Estimated by a model fitted to DFT

Pbcn FeAl3Si2(110) on R-3c GaF3(0001) | ML-r2SCAN+rVV10 (remark: this method failed a lab check: work of separation) | ideal work of separation: 2.26 J/m²
ZrSiSe(001) with a Nb₃Sn(100) overlayer | ML-r2SCAN+rVV10 | ideal work of separation: 1.74 J/m²